Formula, Space group, System, Theory, Result
Na12Ag2SeN4O4, P-421c, -, ML-r²SCAN+rVV10, specific heat at constant volume at 298 K 0.71 J/(g K)
Zn5Gd4Te9Se2, C2/c, at 300 K, ML-r²SCAN+rVV10, isochoric heat capacity per unit volume 1.4 MJ/(m³ K)
BiIn2S4, P4/nnc, -, ML-r²SCAN+rVV10 and r²SCAN, intensity of the strongest IR band 1074 km/mol
CsKTl2N4O12, C2/c, -, ML-r²SCAN, r2SCAN E_g w/o SOC 3.6 eV
Al4GaAgO8, F-43m, -, ML-r²SCAN and HSE06, Δn 0.00
Al6Pd5Co, Immm, -, ML-r²SCAN, total magnetic moment per atom 0.00 μ_B/atom
ordered In0.9375Al0.0625N, P3m1, -, ML-r²SCAN+rVV10, cohesive energy 4.0 eV atom⁻¹
RhCoBeO4, P4_122, -, ML-r²SCAN shifted to the HSE06 gap, direct optical absorption coefficient α at λ = 589 nm 0 per μm
Li2B5As3SeS3, C2/m, -, ML-r²SCAN, polaron effective mass m_p* (holes) 0.8 m_e
Rb2NaIrBr6, R-3, -, ML-HSE, estimated smallest direct gap 3.0 eV
CdNi2GeTeS3, P-1, -, ML-r²SCAN+rVV10, width of the largest phonon bandgap 37 cm^-1
"P3_121 GeO2(10-10) grown on P4/mbm RbAlF4(001), lattice match 2", -, -, ML-r²SCAN+rVV10 with HSE06 band edges, conduction band offset ΔE_c (positive if lower in RbAlF4) -5.4 eV